Tl<sub>2</sub>Cd<sub>27</sub>Be<sub>6</sub>S<sub>35</sub> (P1), neutral S monovacancy, S-rich growth conditions
functional: ML-r2SCAN+rVV10
energy of formation: 1.05 eV

K<sub>6</sub>NaCa<sub>6</sub>BW<sub>3</sub>O<sub>20</sub> (P-1), neutral K monovacancy, K-rich growth conditions
functional: ML-DFT-r2SCAN
energy of formation: 3.68 eV